Machine-learning estimates, not calculations

ML-r2SCAN+rVV10 predicts that the P63/mmc PtSb(10-10)/Pm-3m ThRh3(100) interface has a work of separation of 3.15 J m⁻². ML-r2SCAN+rVV10 predicts that Cr(110) deposited on YAlO3(100) (orthorhombic perovskite structure) (remark: this method failed a lab check: a work of adhesion's change between two substrates) has a work of separation of 2.11 J m⁻².